Predictions of a model fitted to DFT for real and hypothetical materials (not first-principles results):

formula & space group & method & wavelength of the dip in reflectivity [nm] \\
\hline
WNi2Pt & P4/mmm, no. 123 & ML-DFT (r2SCAN) & 549 \\